Surrogate-model predictions

{"formula": "InP", "case": "vanadium diffusing interstitially, charge state +2", "xc": "ML-predicted HSE06 hybrid DFT", "migration barrier [eV]": 1.41}
{"formula": "bixbyite In2O3", "sg": "Ia-3", "case": "vacancy-mediated As diffusion on the O sublattice, charge state +1", "xc": "ML-r2SCAN meta-GGA", "migration barrier [eV]": 2.34}
{"formula": "AlAs", "sg": "F-43m", "case": "Si migration by the interstitial mechanism, zinc-blende, charge 0", "xc": "ML-r2SCAN meta-GGA", "migration barrier [eV]": 0.98}
{"formula": "ordered crystalline InGaZnO4", "sg": "P2/m", "case": "Pt diffusing interstitially, charge state 0", "xc": "estimated HSE06 hybrid DFT", "migration barrier [eV]": 1.27}
{"formula": "orthorhombic YF3", "sg": "Pnma", "case": "N diffusing interstitially, charge state +1", "xc": "estimated r2SCAN meta-GGA", "migration barrier [eV]": 0.81}
{"formula": "GaAs", "case": "vacancy-mediated S diffusion on the As sublattice, charge state 0", "xc": "ML-r2SCAN meta-GGA", "migration barrier [eV]": 2.55}
{"formula": "Al", "case": "vacancy-mediated Cu diffusion on the Al sublattice", "xc": "ML-r2SCAN meta-GGA", "migration barrier [eV]": 0.78}
{"formula": "rutile SnO2", "sg": "P42/mnm", "case": "Ti diffusing interstitially, charge state +2", "xc": "surrogate r2SCAN meta-GGA", "migration barrier [eV]": 1.14}
{"formula": "ordered ferroelectric Hf0.5Zr0.5O2", "sg": "Pc", "case": "Au diffusing interstitially, charge state +2", "xc": "ML-predicted r2SCAN meta-GGA", "migration barrier [eV]": 1.66}
{"formula": "CdTe", "case": "Co diffusing interstitially, charge state +1", "xc": "ML-estimated HSE06 hybrid DFT", "migration barrier [eV]": 0.43}
{"formula": "LiTaO3", "sg": "R3c", "case": "Br migration by the interstitial mechanism, rhombohedral, charge +3", "xc": "ML-predicted HSE06 hybrid DFT", "migration barrier [eV]": 1.95}
{"formula": "anatase TiO2", "sg": "I41/amd", "case": "vacancy-mediated Cl diffusion on the O sublattice, charge state +1", "xc": "estimated r2SCAN meta-GGA", "migration barrier [eV]": 2.67}
{"formula": "α-quartz SiO2", "sg": "P3221", "case": "Al diffusing interstitially, charge state -1", "xc": "estimated HSE06 hybrid DFT", "migration barrier [eV]": 1.43}
{"formula": "hcp Co", "sg": "P63/mmc", "case": "vacancy-mediated Cr diffusion on the Co sublattice", "xc": "ML-predicted r2SCAN meta-GGA", "migration barrier [eV]": 0.77}
{"formula": "Si", "case": "W diffusing interstitially, charge state +1", "xc": "estimated HSE06 hybrid DFT", "migration barrier [eV]": 1.77}
{"formula": "rutile GeO2", "sg": "P42/mnm", "case": "vanadium diffusing interstitially, charge state 0", "xc": "ML-r2SCAN meta-GGA", "migration barrier [eV]": 0.84}
{"formula": "3C-SiC", "sg": "F-43m", "case": "vacancy-mediated N diffusion on the Si sublattice, charge state -2", "xc": "ML-HSE06 hybrid DFT", "migration barrier [eV]": 5.37}
{"formula": "ZnS", "sg": "F-43m", "case": "Si migration by the vacancy mechanism, zinc-blende, on Zn's site, paired with a vacancy of Zn, charge 0", "xc": "surrogate r2SCAN meta-GGA", "migration barrier [eV]": 2.1}
{"formula": "ZrSiO4", "sg": "I41/amd", "case": "As migration by the vacancy mechanism, zircon-type, on O's site, paired with a vacancy of O, charge +3", "xc": "ML-HSE06 hybrid DFT", "migration barrier [eV]": 2.64}
{"formula": "tetragonal ZrO2", "sg": "P42/nmc", "case": "vacancy-mediated N diffusion on the O sublattice, charge state -1", "xc": "estimated HSE06 hybrid DFT", "migration barrier [eV]": 2.44}
{"formula": "ZnTe", "sg": "F-43m", "case": "F migration by the vacancy mechanism, zinc-blende, on Te's site, paired with a vacancy of Te, charge +3", "xc": "estimated r2SCAN meta-GGA", "migration barrier [eV]": 1.39}
{"formula": "GaSb", "case": "Pt diffusing interstitially, charge state +1", "xc": "ML-HSE06 hybrid DFT", "migration barrier [eV]": 0.52}
{"formula": "TiN", "case": "vacancy-mediated Ru diffusion on the N sublattice", "xc": "ML-r2SCAN meta-GGA", "migration barrier [eV]": 3.78}
{"formula": "rock-salt TiC", "sg": "Fm-3m", "case": "vacancy-mediated I diffusion on the Ti sublattice", "xc": "estimated r2SCAN meta-GGA", "migration barrier [eV]": 5.27}
{"formula": "ZnSe", "case": "C diffusing interstitially, charge state +4", "xc": "surrogate HSE06 hybrid DFT", "migration barrier [eV]": 1.54}
{"formula": "θ-Al2O3", "sg": "C2/m", "case": "Ru diffusing interstitially, charge state +2", "xc": "ML-predicted HSE06 hybrid DFT", "migration barrier [eV]": 1.15}
{"formula": "ZnO", "case": "Ar diffusing interstitially, charge state 0", "xc": "ML-predicted HSE06 hybrid DFT", "migration barrier [eV]": 0.85}
{"formula": "MgO", "sg": "Fm-3m", "case": "C migration by the interstitial mechanism, rock-salt, charge -2", "xc": "ML-estimated r2SCAN meta-GGA", "migration barrier [eV]": 2.24}
{"formula": "cuprite Cu2O", "sg": "Pn-3m", "case": "K diffusing interstitially, charge state +1", "xc": "ML-estimated r2SCAN meta-GGA", "migration barrier [eV]": 0.24}
{"formula": "Ge", "case": "vacancy-mediated Cd diffusion on the Ge sublattice, charge state -2", "xc": "ML-predicted r2SCAN meta-GGA", "migration barrier [eV]": 1.31}
{"formula": "rhombohedral YOF", "sg": "R-3m", "case": "Bi diffusing interstitially, charge state -1", "xc": "ML-estimated HSE06 hybrid DFT", "migration barrier [eV]": 1.34}
{"formula": "C", "sg": "Fd-3m", "case": "Fe migration by the vacancy mechanism, diamond-cubic, on C's site, paired with a vacancy of C, charge 0", "xc": "ML-predicted r2SCAN meta-GGA", "migration barrier [eV]": 7.75}